Calculated results with some random noise added

Crystal	Symmetry	System	Theory	Remark	Result
rhombohedral LaAlO3	R-3c	Ca on La's site next to a vacancy of Al	approximate HSE06	the host may rearrange around Ca_La–v_Al(0); the host may rearrange around v_Al(+1)	association energy for (Ca_La–V_Al) (q = 0) from Ca_La (q = -1) + V_Al (q = +1) (energy released on pairing) 1.29 eV
monoclinic Ga2O3	-	Li–vacancy defect pair (Li_Ga–V_O)	approximate HSE06	-	association energy for (Li_Ga–V_O) (q = +1) from Li_Ga (q = -1) + V_O (q = +2) (energy released on pairing) 1.76 eV